Estimated by a model fitted to DFT

ferroelectric orthorhombic hafnium(IV) oxide, nearest-neighbor Li<sub>Hf</sub>–W<sub>Hf</sub> pair / estimated HSE (remark: shallow levels aren't counted) / E<sub>c</sub> − ε(-4/-6) 0.48 eV
diamond (carbon), defect pair of interstitial Co and interstitial vanadium / ML-HSE (remark: shallow levels aren't counted) / E<sub>c</sub> − ε(+3/+2) 4.61 eV
cuprite red copper oxide, nearest-neighbor Mg<sub>Cu</sub>–Si<sub>Cu</sub> pair / ML-estimated HSE (remark: shallow levels aren't counted) / E<sub>c</sub> − ε(+2/0) 1.01 eV
wurtzite AlN (P63mc), Nb on Al's site next to Ti on Al's site / ML-HSE (remark: shallow levels aren't counted) / E<sub>c</sub> − ε(+2/+1) 2.81 eV
h-boron nitride, nearest-neighbor B<sub>N</sub>–Ta<sub>B</sub> pair / ML-HSE (remark: shallow levels aren't counted) / E<sub>c</sub> − ε(+2/+1) 4.61 eV
gallium monoarsenide (GaAs), nearest-neighbor Ge<sub>Ga</sub>–H<sub>i</sub> pair / ML-HSE (remark: shallow levels aren't counted) / E<sub>c</sub> − ε(+2/0) 0.98 eV
calcium difluoride (CaF<sub>2</sub>) (Fm-3m), nearest-neighbor B<sub>Ca</sub>–Mn<sub>i</sub> pair / surrogate HSE (remark: shallow levels aren't counted) / E<sub>c</sub> − ε(+4/+3) 7.02 eV
elemental silicon (Si), nearest-neighbor Sb<sub>Si</sub>–Mn<sub>i</sub> pair / ML-estimated HSE (remark: shallow levels aren't counted) / E<sub>c</sub> − ε(+1/0) 0.13 eV